ZnTe(110)/BaSnO3(110) heterostructure
functional: ML-r2SCAN+rVV10 with HSE06 band edges
ΔEv (ZnTe relative to BaSnO3): 2.74 eV

CsF(100)/GaAs(110) heterostructure
functional: ML-r2SCAN+rVV10 with HSE06 band edges
ΔEv (CsF relative to GaAs): -1.94 eV

TbN(100)/Y2O3(110) heterostructure
functional: ML-r2SCAN+rVV10 with HSE06 band edges
remark: 4f levels left out
ΔEv (TbN relative to Y2O3): 2.82 eV

MgPdF6(0001)/RbLaSe2(10-11) heterostructure
functional: ML-r2SCAN+rVV10 with HSE06 band edges
ΔEv (MgPdF6 relative to RbLaSe2): -3.36 eV

P4/nmm LaOF(100) on P212121 BeO2H2(001)
functional: ML-r2SCAN+rVV10 with HSE06 band edges
ΔEv (LaOF relative to BeO2H2): 1.64 eV

Pnnm PtO2(100) on P42/mnm MgF2(100)
functional: ML-r2SCAN+rVV10 with HSE06 band edges
ΔEv (PtO2 relative to MgF2): 3.87 eV

hexagonal CdS(10-10)/BiOI(001) heterostructure
functional: ML-r2SCAN+rVV10 with HSE06 band edges
ΔEv (CdS relative to BiOI): 0.66 eV

Na2Te(110)/K2Te(110) heterostructure
functional: ML-r2SCAN+rVV10 with HSE06 band edges
ΔEv (Na2Te relative to K2Te): -0.06 eV

CaSO4(010)/HfGeO4(001) heterostructure
functional: ML-r2SCAN+rVV10 with HSE06 band edges
ΔEv (CaSO4 relative to HfGeO4): 0.06 eV

Pnma BiCuS2(001) on Pm-3m BaSnO3(100), fit 2
functional: ML-r2SCAN+rVV10 with HSE06 band edges
ΔEv (BiCuS2 relative to BaSnO3): 1.19 eV

I-42d ZnGeAs2(110) on Fm-3m SrS(100)
functional: ML-r2SCAN+rVV10 with HSE06 band edges
ΔEv (ZnGeAs2 relative to SrS): 1.30 eV

AlInP2(112) [zincblende (110)]/SrY2O4(001) heterostructure
functional: ML-r2SCAN+rVV10 with HSE06 band edges
ΔEv (AlInP2 relative to SrY2O4): 2.20 eV

Si3Ge(112) [diamond structure (110)]/RbErO2(0001) heterostructure
functional: ML-r2SCAN+rVV10 with HSE06 band edges
remark: 4f levels left out
ΔEv (Si3Ge relative to RbErO2): 0.43 eV

Fm-3m LiCl(100) on Fm-3m CaTe(100), fit 2
functional: ML-r2SCAN+rVV10 with HSE06 band edges
ΔEv (LiCl relative to CaTe): -3.66 eV

Pnnm CaCl2(100) on Immm Rb2PtS2(001)
functional: ML-r2SCAN+rVV10 with HSE06 band edges
ΔEv (CaCl2 relative to Rb2PtS2): -5.76 eV

BaS(100)/ThOS(001) heterostructure
functional: ML-r2SCAN+rVV10 with HSE06 band edges
ΔEv (BaS relative to ThOS): 0.80 eV

Fm-3m CaF2(111) on Fd-3m La2Sn2O7(100)
functional: ML-r2SCAN+rVV10 with HSE06 band edges
ΔEv (CaF2 relative to La2Sn2O7): -3.05 eV

CdTe(110)/NaI(110) heterostructure, fit 3
functional: ML-r2SCAN+rVV10 with HSE06 band edges
ΔEv (CdTe relative to NaI): 1.38 eV

KBiS2(10-14)/Si(100) heterostructure, fit 3
functional: ML-r2SCAN+rVV10 with HSE06 band edges
ΔEv (KBiS2 relative to Si): -1.30 eV

Mg2GeO4(110)/Bi2O2Se(101) heterostructure, fit 2
functional: ML-r2SCAN+rVV10 with HSE06 band edges
ΔEv (Mg2GeO4 relative to Bi2O2Se): -2.51 eV

RbI(110)/AlF3(0001) heterostructure
functional: ML-r2SCAN+rVV10 with HSE06 band edges
ΔEv (RbI relative to AlF3): 5.57 eV

PtP2(110)/DyCl3(001) heterostructure
functional: ML-r2SCAN+rVV10 with HSE06 band edges
remark: 4f levels left out
ΔEv (PtP2 relative to DyCl3): 2.72 eV

LiAlSi(110)/cubic CdSe(111)A heterostructure
functional: ML-r2SCAN+rVV10 with HSE06 band edges
ΔEv (LiAlSi relative to CdSe): 1.51 eV

P-3m1 MgO2H2(0001) on C2/c CaAl4O7(100)
functional: ML-r2SCAN+rVV10 with HSE06 band edges
ΔEv (MgO2H2 relative to CaAl4O7): -0.01 eV

Ag3AsS3(11-20)/NaF(100) heterostructure
functional: ML-r2SCAN+rVV10 with HSE06 band edges
ΔEv (Ag3AsS3 relative to NaF): 3.94 eV

Sr3P2O8(0001)/CuInS2(110) heterostructure
functional: ML-r2SCAN+rVV10 with HSE06 band edges
ΔEv (Sr3P2O8 relative to CuInS2): -2.02 eV

Bi2Te2Se(0001)/ZnO(10-10) heterostructure
functional: ML-r2SCAN+rVV10 with HSE06 band edges
ΔEv (Bi2Te2Se relative to ZnO): 1.03 eV

hexagonal CdS(11-20)/ZnRh2O4(110) heterostructure, fit 2
functional: ML-r2SCAN+rVV10 with HSE06 band edges
ΔEv (CdS relative to ZnRh2O4): -0.42 eV

ZnF2(101)/B(11-20) heterostructure
functional: ML-r2SCAN+rVV10 with HSE06 band edges
ΔEv (ZnF2 relative to B): -5.26 eV

MgSiN2(010)/6H SiC(0001)B heterostructure
functional: ML-r2SCAN+rVV10 with HSE06 band edges
ΔEv (MgSiN2 relative to SiC): -1.04 eV

BaZrO3(100)/RbYS2(0001) heterostructure
functional: ML-r2SCAN+rVV10 with HSE06 band edges
ΔEv (BaZrO3 relative to RbYS2): -3.35 eV

AlGaAs2(100) [zincblende (110)]/TiO2(112) [I4_1/amd] heterostructure, fit 2
functional: ML-r2SCAN+rVV10 with HSE06 band edges
ΔEv (AlGaAs2 relative to TiO2): 3.14 eV